Estimates, from a fitted model

# ML-estimated thermal conductivity [W/(m K)]
Rb6CoSe4: 0.8
Mn2Si5As2Rh5: 6.8
BaIn2GeSe6 (R3): 0.55
CsCo2S3: 2.3
Cu0.19Cd0.81In2O4: 6.5
As3CuPd5: 11
BiPS2O: 1.2
HgSb: 3.5
SiI2: 1.9
Sc6RuSb2: 2.7
CuSO3: 1.9
NaZn4SbO7: 3.2
Ag3Bi2I6Cl3: 0.22
CaMn2(PO4)2: 2.0
Na4V2O7: 2.3
Li3SbSe3: 0.9
SiC0.95O0.05: 120
Yb6V2Cd3PdS18: 1.1
AsH3CS3Cl6: 1.0
HoHS: 4.7
KSrF3: 3.2
GdMg4Co3O10: 4.2
VFeSe: 6.4
BaSi2In2O8: 2.5